Crystal; Space group; System; Theory; Remark; Result
CaPt2CuB; I-42d; -; ML-r2SCAN meta-GGA; -; room-temperature resistivity 17.3 μΩ-cm
GaSi on top of amorphous HfSiO4; -; -; ML-r2SCAN meta-GGA; a learned potential made the glass; unrelaxed W_sep 0.86 J/m2
MgCoPt; Amm2; (001) surface; ML-RPBE; -; RPBE adsorption energy of C 2.50 eV
AlGaSnGe2Te; Pmma; (100) surface; ML-r2SCAN+rVV10; -; surface energy γ 0.82 J/m2
NbSiHg; P4/nmm; (001) surface; ML-r2SCAN meta-GGA; -; work function Φ 4.45 eV
C; P63/mmc; dilute Co solute; ML-r2SCAN+rVV10; -; ΔH_sol (elemental solute reference) 5.32 eV
ZnTaSi2N4; P4/mmm; Si migration by the interstitial mechanism, path: the easiest; ML-r2SCAN on a learned potential's paths; -; barrier height for migration 1.18 eV
Sc2SSe2; Immm; Ta(Sc) center; ML-HSE06 hybrid DFT; further charges may be stable; ε(0/−) − Ev 1.82 eV